These notes report only estimates from a machine-learned model of what the named methods would give, not calculations or measurements. Some random noise has been added.

For a defect pair of a substitutional Br atom and a substitutional Sc atom (Br_Si–Sc_Si) in silicon-I, the pair binding energy (neutral pair from neutral constituents, energy released on pairing) expected from ML-HSE06 is about 2.60 eV.
Turning to a substitutional nitrogen atom at the junction of HfGe and SiGe(100) (remark: an idealized interface), the ML-r²SCAN minimum segregation energy (interface minus semiconductor interior, at the most favourable site) amounts to -3.9 eV.
In this work, the interface segregation energy for one gold atom in an interstitial position where Er (hcp) meets Si(111) (remark: an idealized interface) at the ML-r²SCAN level is -3.3 eV.
System: the complex formed when an interstitial titanium atom joins a cluster of three Al substituted next to a vacancy in diamond-cubic germanium (No. 227); functional: ML-HSE06; trapping energy (energy released when the neutral cluster binds one more neutral interstitial): 2.28 eV.
For an interface holding 4.7e14 atoms/cm² of sulfur between Ir(111) and K2NiF4-structured Sr₂TiO₄(001) (remark: this method failed a lab check: a work of adhesion's change between two substrates), the film-substrate work of separation (including relaxation, with the impurity remaining on the surface where it is more stable) expected from ML-r2SCAN+rVV10 is about 0.7 J/m2.
In the ML-r²SCAN description of the Cr(110)/rock salt-structured MgO(001) boundary decorated with 1/2 ML of nitrogen (remark: not checked against measurements), the work of separation (relaxed separated slabs minus the joined interface, per unit area, with the impurity on its preferred side) is about 0.58 J/m2.
Method: ML-r²SCAN; property: film-substrate work of separation (including relaxation, with the impurity remaining on the surface where it is more stable); structure: Al(111) in contact with wurtzite-structured AlN(101̄0) across an interface containing sulfur at an areal density of 13.0 nm^-2 (remark: not checked against measurements); value: 0.8 J/m2.
Applied to a gold–platinum defect pair (Au<sub>i</sub>–Pt<sub>i</sub>) in Si, ML-HSE06 gives the binding energy (positive if they attract) (between neutral defects) as 1.63 eV.
Checked the ML-HSE06 association energy (neutral defects, energy cost of separating the pair) for Cd$_{Si}$-Cl$_{Si}$ in silicon and got 2.6 eV.
